Estimates, from a fitted model

In addition, the ML-estimated ion-clamped dielectric constant of TiMn2S6 is 12.
In addition, the ML-estimated ion-clamped dielectric constant of Cs2Ag4Se3 is 6.8.
In addition, the ML-estimated ion-clamped dielectric constant of CaBiPO is 9.